Machine-learning estimates, not calculations

formula, functional, remark, result
Re(0001) on ZrO2(110) (polar orthorhombic hafnia structure), ML-estimated r²SCAN+rVV10, this method failed a lab check: a work of adhesion's change between two substrates, separation work 1.89 J/m2
Nb₃Sn (110) on top of NaAlF₄ (010), ML-estimated r²SCAN+rVV10, this method failed a lab check: work of separation, ideal work of separation (W_sep) 0.48 J/m2
Y₃Ge₅ (010) on top of W₂B (101), ML-estimated r²SCAN+rVV10, -, ideal work of separation (W_sep) 3.22 J/m2
WO₃ (010) (monoclinic tungsten trioxide type) covered by Au (111), ML-estimated r²SCAN+rVV10, this method failed a lab check: a work of adhesion's change between two substrates, separation work 0.38 J/m2